Machine-learning estimates, not calculations

With ML-estimated r2SCAN+rVV10, we obtain for NiSb (101̄0) covered by ZrSi₂ (010) a work of separation of 2.1 J/m².
Calculations on YScO₃ (001) covered by CaH₂ (011) with ML-estimated r2SCAN+rVV10 yield a work of separation of 2 J/m².
With ML-estimated r2SCAN+rVV10, we obtain for CaGa₂As₂ (112̄0) covered by Ba₂ZnN₂ (101) a work of separation of 0.9 J/m².
Calculations on V₃Sn (100) covered by Cr₃C₂ (001) with ML-estimated r2SCAN+rVV10 yield a work of separation of 4.6 J/m².
Calculations on CaIr₂P₂ (0001) covered by LaSn₃ (111) with ML-estimated r2SCAN+rVV10 (remark: this method failed a lab check: work of separation) yield a work of separation of 2 J/m².
With ML-estimated r2SCAN+rVV10, we obtain for CaCrO₄ (101) covered by PdTe (0001) (remark: this method failed a lab check: work of separation) a work of separation of 0.6 J/m².
With ML-estimated r2SCAN+rVV10, we obtain for LaCuO₂ (112̄0) covered by SrAgP (101̄2) a work of separation of 1 J/m².
Calculations on Cs₂Se₃ (110) covered by TaVO₅ (100) with ML-estimated r2SCAN+rVV10 yield a work of separation of 0.3 J/m².
With ML-estimated r2SCAN+rVV10, we obtain for Hf (0001) covered by NiAs (101̄1) a work of separation of 4 J/m².
Calculations on SrCuAs (101̄0) covered by LiI (110) with ML-estimated r2SCAN+rVV10 yield a work of separation of 0.6 J/m².
Calculations on hexagonal CdSe (112̄0) covered by NaErS₂ (101̄1) with ML-estimated r2SCAN+rVV10 yield a work of separation of 0.5 J/m².
Calculations on Zr₅Si₃ (101̄0) covered by TmIn₃ (110) with ML-estimated r2SCAN+rVV10 yield a work of separation of 2.8 J/m².
Calculations on Pd₄Se (100) covered by ThTe (110) with ML-estimated r2SCAN+rVV10 yield a work of separation of 3.6 J/m².
With ML-estimated r2SCAN+rVV10, we obtain for the Mo₂N (101)–Au (001) interface (remark: this method has passed no lab check, and failed one on pairs that react) a work of separation of 2.5 J/m².
Calculations on LaYO₃ (100) covered by Cr (110) with ML-estimated r2SCAN+rVV10 (remark: this method failed a lab check: work of separation) yield a work of separation of 2 J/m².
With ML-estimated r2SCAN+rVV10, we obtain for Cs (110) covered by PtIn₂ (111) a work of separation of 0.8 J/m².
With ML-estimated r2SCAN+rVV10, we obtain for P63mc GaN(10-10) on Pna21 MgSiN2(010) a work of separation of 1.7 J/m².
With ML-estimated r2SCAN+rVV10, we obtain for Nd₂O₃ (0001) covered by ZrN (100) (remark: this method failed a lab check: work of separation) a work of separation of 1.6 J/m².
Calculations on I4/mmm Pt2Si(112) on Pnma Co2Si(101) with ML-estimated r2SCAN+rVV10 yield a work of separation of 3.6 J/m².
With ML-estimated r2SCAN+rVV10, we obtain for the Sn-terminated Zr₂SnC (0001)–Sr (001) interface (remark: this method has passed no lab check, and failed one on pairs that react) a work of separation of 2 J/m².
Calculations on the baddeleyite-type HfO₂ (111)–V (110) interface with ML-estimated r2SCAN+rVV10 (remark: this method failed a lab check: a work of adhesion's change between two substrates) yield a work of separation of 2.4 J/m².
With ML-estimated r2SCAN+rVV10, we obtain for Ta₂O₅ (110) covered by TaP (103) (remark: this method failed a lab check: work of separation) a work of separation of 0.9 J/m².
With ML-estimated r2SCAN+rVV10, we obtain for rhombohedral LaAlO₃ (112̄0) covered by NbPd₃ (112) (remark: this method failed a lab check: work of separation) a work of separation of 1.7 J/m².
With ML-estimated r2SCAN+rVV10, we obtain for AgMg(110) on NiSi(111) (MnP structure) (remark: this method has passed no lab check, and failed one on pairs that react) a work of separation of 2.3 J/m².